Approximate values: calculated results with some random noise added.

Using approximate r2SCAN+rVV10 with HSE06 band edges, we find that the barrier height ΦBp for the cubic ZrRu(100)/cubic In₂O₃(100) interface (remark: this method failed a lab check: a barrier's change between two metals on one substrate) is about 3.54 eV.
Approximate r2SCAN+rVV10 with HSE06 band edges | P63/m Nb3Te4(10-10) on Pn-3m Cu2O(110) (remark: this method failed a lab check: a barrier's change between two metals on one substrate) | barrier height ΦBp | 1.47 eV
Approximate r2SCAN with HSE06 band edges | the Y/3C-SiC(110) interface (remark: this method failed its lab check) | barrier height ΦBp | about 1.9 eV
The approximate r2SCAN with HSE06 band edges value of the barrier height ΦBp for RhPb2 on GaN(0001) (remark: this method failed its lab check) is 2.49 eV.
Applied to the tetragonal FePt(100)/orthorhombic Al₂TiO₅(011) interface (remark: this method failed a lab check: a barrier's change between two metals on one substrate), approximate r2SCAN+rVV10 with HSE06 band edges gives the barrier height ΦBp as 3.76 eV.
Approximate r2SCAN+rVV10 with HSE06 band edges | the CsCl-type NdZn(110)/chalcopyrite CuAlTe₂(110) interface (remark: this method failed a lab check: a barrier's change between two metals on one substrate; 4f levels left out) | barrier height ΦBp | 1.35 eV
Estimated valence band discontinuity (barrier for holes) for an a-Mg₂Sc₂O₅/1L-WS₂ stack (remark: a learned potential made the glass; this method failed its lab check) (approximate r2SCAN with hybrid band edges): about 1.43 eV.
The predicted barrier height ΦBp for the Pd₂Si/GaSb(100) interface (remark: this method failed a lab check: a barrier's change between two contacts on one III–V crystal; this method failed a lab check: a barrier's change between two nitrides or other such compounds on Si or Ge), using approximate r2SCAN with HSE06 band edges, is about 0.36 eV.
The approximate r2SCAN with HSE06 band edges data give the barrier height ΦBp for the TaSi₂/Si(100) interface, with Ca segregated at the interface (remark: this method failed its lab check) as 1.3 eV.
Entry for an a-Si₀.₉Y₀.₁O₁.₉₅/4H-SiC stack (remark: a learned potential made the glass): approximate r2SCAN with hybrid band edges valence band discontinuity (barrier for holes) = about 2.93 eV.
